# Output of a DFT surrogate for materials that may not exist (not calculations)

[ML-RPBE] (101)-oriented tetragonal Zr2Ta2Ag3Ge surface (I-4m2, No. 119): CO adsorption energy (RPBE) = -2.33 eV
[ML-HSE06 hybrid DFT] hexagonal HfMg (P-62m, No. 189): predicted VBM–CBM gap = 0.00 eV
[ML-r2SCAN+rVV10 with HSE06 band edges] hafnium oxide (111) (Fm-3m)/strontium metasilicate (11-1) (C2/c) heterojunction: valence band lineup (film measured from the substrate) = 0.93 eV
[ML-RPBE] Er4W3Cu (P4/mmm), (112) surface: ΔE_H (RPBE) = -0.91 eV
[ML-r2SCAN meta-GGA] KVO(SO4)2 (P212121): hole eff. mass = 13.6 m₀
[ML-HSE06+D3] Zn16Te9Se3SO3 (R3m): predicted VBM–CBM gap = 0.92 eV
[an ML model of a learned potential] 50.5Al2O3-36.4Ta2O5-13.1SiO2 glass (mol%): density ρ = 4.94 g/cm^3
[ML-r2SCAN with HSE06 band edges] tetragonal Cd2GeSiP4 (I-4, No. 82), Ag replacing Ge (Ag_Ge), at the allowed chemical potentials that minimize its formation energy (remark: further charges may be stable): formation energy for EF in the middle of the band gap = 2.08 eV
[ML-r2SCAN meta-GGA] (112)-oriented tetragonal TaNiB2 surface (I41/amd, No. 141): workfunction = 4.76 eV
[ML-r2SCAN+U and HSE06] tetragonal AcOBr (actinium oxybromide) (P4/nmm, No. 129): clamped-ion dielectric permittivity ε(∞) = 3.95
[ML-HSE06 hybrid DFT] orthorhombic Mg2InSbN4 (Pmn21, No. 31), Se replacing Sb (Se_Sb) (remark: further charges may be stable): (0/+) charge transition level above the VBM = 2.20 eV
[ML-r2SCAN with HSE06 band edges] diruthenium phosphide/gallium antimonide (001) stack (remark: this method failed a lab check): electron Schottky barrier = 0.39 eV